Formula, Symmetry, Case, Method, Adsorption energy of H by RPBE [eV]
Pt12Tb2Ge7, "P-6, #174", (10-10) face, ML-RPBE, -0.43